Estimates for ideal, clean interfaces

Pnma TiSi(001) on R-3m SrSn2As2(0001) | estimated r2SCAN+rVV10 | interfacial work of separation 1.05 J m⁻²
film of Ti₂InN(0001) on TiW(100) [bcc (100)] | estimated r2SCAN+rVV10 | interfacial work of separation 3.83 J m⁻²
Pm-3m VTc(111) on Fm-3m VN(100) | estimated r2SCAN+rVV10 | interfacial work of separation 3.13 J m⁻²
R-3m RbSmO2(10-14) on P-3m1 La2O2Se(01-11) | estimated r2SCAN+rVV10 | interfacial work of separation 0.78 J m⁻²
film of ScPt(111) on Cs₂SnCl₆(111) | estimated r2SCAN+rVV10 (remark: this method failed a lab check: work of separation) | interfacial work of separation 1.72 J m⁻²
film of Ta₅B₆(010) on t-ZrO₂(001) | estimated r2SCAN+rVV10 (remark: this method failed a lab check: work of separation) | interfacial work of separation 1.72 J m⁻²
film of BaNiO₃(112̄0) on RuSi(100) | estimated r2SCAN+rVV10 | interfacial work of separation 2.2 J m⁻²
film of BAsO₄(100) on SiC(100) (F4̄3m) | estimated r2SCAN+rVV10 | interfacial work of separation 2.18 J m⁻²
film of Ti₂AlN(0001) on CoGe(100) | estimated r2SCAN+rVV10 | interfacial work of separation 4.31 J m⁻²
P212121 KAs(010) on I-42d CuInS2(101) | estimated r2SCAN+rVV10 | interfacial work of separation 0.47 J m⁻²
film of Hf(101̄1) on Pd₂Ge(112̄1) | estimated r2SCAN+rVV10 | interfacial work of separation 3.87 J m⁻²
film of PtGe(101) on MnSb(101̄0) | estimated r2SCAN+rVV10 | interfacial work of separation 1.69 J m⁻²